- ZnCdSe (Zn content 31.25%)/ZnMgSe (Zn content 18.75%) heterojunction (substrate: InP(001)): ML-HSE06 + SOC (remark: this method failed a lab check) Ev(Zn0.3125Cd0.6875Se) - Ev(Zn0.1875Mg0.8125Se) 0.71 eV
- monoclinic Mn14FeB30W7(10-2) surface [Pm]: an ML model of the study of adsorption in HSE06+D4 (starting from r2SCAN's structures) HSE06-D4 Ead of O -0.83 eV
- SrMgSi [P4/nmm], Sr and Mg on each other's sites, charge: 0: ML-r2SCAN formation energy of a close antisite pair 2.55 eV
- monoclinic KScSi2O6 [C2/c]: ML-r2SCANh static dielectric constant ε0 8.2
- InAlAs (In content 75%)/GaPSb (Sb content 43.75%) heterojunction (substrate: GaAs(001)): ML-HSE06 + SOC (remark: this method failed a lab check) Ev(In0.75Al0.25As) - Ev(GaP0.5625Sb0.4375) -0.19 eV
- triclinic FeNb2(010) surface [P-1]: ML-r2SCAN adsorption energy E_ads of Cl at the r2SCAN level -2.50 eV
- monoclinic ScNaSe2 [P21/c]: ML-r2SCAN modulus of rigidity 26.0 GPa
- monoclinic Sr3Bi4Pb3Se12 [Cm]: ML-r2SCAN, over all directions CBM effective mass 0.234 m0
- Fm-3m CrN(100) on I-42m Cu2CdSiTe4(001): ML-r2SCAN+rVV10 with HSE06 band edges Ev(CrN) - Ev(Cu2CdSiTe4) -0.36 eV
- InAsP (P content 56.25%)/Al0.75Ga0.25As0.5625Sb0.4375 heterojunction (substrate: GaAs(001)): ML-HSE06 + SOC (remark: this method failed a lab check) Ev(InAs0.4375P0.5625) - Ev(Al0.75Ga0.25As0.5625Sb0.4375) -0.26 eV
- rhombohedral Ba3La(CoO3)3 [R-3], temperature: 300: ML-r2SCAN κL (avg., isotopically pure, 300 K, r2SCAN-BTE) 1.62 W/(m·K)
- amorphous Al0.5Sm0.5O1.09N0.27 on GaN: ML-r2SCAN with hybrid band edges (remark: a learned potential made the glass; this method failed a lab check; 4f levels left out) ΔEc (Al0.5Sm0.5O1.09N0.27 minus GaN) 1.53 eV